According to ML-r²SCAN+U, the (21-30) face of hexagonal caesium manganese fluoride (CsMnF3) in P6_3/mmc (from the bulk band edges) has an ionization energy of 5.30 eV.